Estimates, from a fitted model

# ML-estimated bulk modulus K [GPa]; ML-estimated Debye temperature [K]
SbSnTe3: 35 165
FeSe0.0368Te0.8832: 35 197
Ti2NiIn: 120 334
NbV2: 180 319
GeSe3: 16 170
TmSb2As: 62 200
V2.66B1.9P0.1Rh5: 260 435
Rb4AsSe2Cl15: 13 158
orthorhombic BiGaGeO5 (space group Pbam): 90 379
Co2InC4: 160 451
Ta0.42W0.58B: 330 534
H17.94C30F0.06: 12 343
tetragonal Ti0.8Fe0.2O2 (space group P4_2/mnm): 210 691
RuBi5: 45 123
InSb0.96As0.04: 47 207
monoclinic AsS0.7Se0.3 (space group P2_1/c): 12 168